Machine-learning estimates, not calculations

Compound; Symmetry; Case; Theory; Result
wurtzite ZnO; P63mc; complex of substitutional La on the Zn sublattice and a missing O atom; ML-HSE06; binding energy at E_F = mid-gap -0.44 eV
monoclinic HfO2; -; Ba_Hf-C_i complex; ML-predicted HSE06; E_B (neutral) 4.68 eV
monoclinic ZrO2; P21/c; lithium substituting for zirconium paired with a Mo_Zr substitution; ML-estimated HSE06; charge-neutral pair binding energy 4.07 eV
zinc-blende GaSb; F-43m; Ti substituting for Ga next to substitutional Na on the Ga site; ML-estimated HSE06; Fermi-level-dependent binding energy at the valence band's top 0.36 eV
h-BN; P63/mmc; interstitial fluorine beside a Sc_B substitution; estimated HSE06; neutral complex dissociation energy 2 eV
zinc-blende InP; -; complex of substitutional yttrium on the indium sublattice and zinc substituting for indium; ML-HSE06; binding energy (Fermi level at the conduction band's bottom) 0.02 eV
wurtzite AlN; -; complex of Fe replacing an Al atom and Na at an Al site; estimated HSE06; binding energy (positive if they attract) (Fermi level at the conduction band's bottom) -0.95 eV
3C-SiC; F-43m; C_i-Li_i complex; surrogate HSE06; pair binding energy (C_i(-1) + Li_i(+1) → C_i–Li_i(0)) 1.56 eV
zinc-blende GaAs; F-43m; F_i-K_i complex; estimated HSE06; binding energy (positive if they attract) (Fermi level at the conduction band's bottom) 0.56 eV
α-quartz SiO2; P3221; interstitial Na atom directly beside the K_i defect; ML-HSE06; binding energy of the pair in charge state 0 1.94 eV
tetragonal SrTiO3; I4/mcm; carbon on the oxygen site next to molybdenum at a titanium site; ML-estimated HSE06; binding energy of the +6 complex -0.13 eV
c-Si; -; Cu_i-Li_i pair; ML-predicted HSE06; complex binding energy, Cu_i(0) + Li_i(+1) + e⁻ → Cu_i–Li_i(0) 0.41 eV